ML estimates for known or invented materials (not calculations).

Q: What does ML-r2SCAN+rVV10 give for Ba2SrBi2 [Cmc21, no. 36] (temperature: 300)?
A: The mean lattice thermal conductivity with one isotope of each element at 300 K by the Boltzmann equation in r2SCAN is 0.67 W/(m K).

Q: What does ML-r2SCAN give for amorphous Co0.33Si0.2B0.24C0.23 (remark: a learned potential made the glass)?
A: The density is 5.90 g/cm³.

Q: What does ML-r2SCAN with HSE06 band edges give for YSn3/ZnTe(110) (remark: this method failed a lab check)?
A: The electron barrier is 0.97 eV.

Task: estimate the ML-HSE06 result for SrSnV2O8 [C2/c].
Answer: electronic permittivity 3.33

Q: What does ML-r2SCAN give for Mn4BiTe4Mo6As4 [P-42m, no. 111]?
A: The plasma frequency is 1.42 eV.

Q: What does ML-r2SCAN give for Rb3HgMg2F9 [P-3m1]?
A: The hole mass is 6.0 m_e.

Q: What does ML-r2SCAN give for HfSiO4 with a TaY overlayer (remark: a learned potential made the glass)?
A: The unrelaxed work of separation is 2.76 J/m².

Q: What does ML-r2SCAN+rVV10 with HSE06 band edges give for the rhombohedral double perovskite Ba2BiSbO6(01-12)/trirutile-type MgTa2O6(100) heterojunction?
A: The valence offset (film less substrate) is 2.20 eV.

Q: What does ML-r2SCAN+rVV10 give for RbAg(NH2)2 [R-3, no. 148]?
A: The mean electron effective mass is 0.48 m_e.

Q: What does ML-r2SCAN+rVV10 give for the (01-1) facet of C2H16N4O18P2Bi2 [P-1, no. 2]?
A: The surface energy is 0.31 J/m2.

Q: What does ML-r2SCAN give for Fe0.52Co0.24Y0.06B0.18 glass (remark: a learned potential made the glass)?
A: The density is 7.26 g/cm³.

Task: estimate the ML-HSE06 result for Al6PoO12 [R-3, no. 148].
Answer: estimated band gap 3.11 eV